Machine-learning estimates, not calculations

Crystal & Space group & System & Theory & Remark & Result \\
\hline
4H-SiC & P63mc & B on Si's site next to Mg on Si's site & ML-HSE & - & binding energy (positive if bound) for B_Si¹⁻ + Mg_Si²⁻ ⇌ (B_Si-Mg_Si)³⁻ -0.86 eV \\
corundum aluminium oxide & - & diffusion of aluminum-site manganese via aluminum vacancies, charge state -2 & estimated r²SCAN & - & migration barrier 2.64 eV \\
baddeleyite-type hafnium dioxide & - & In_Hf-Beᵢ & ML-HSE & shallow levels aren't counted & (2+/1+) defect level below the bottom of the conduction band 5.62 eV \\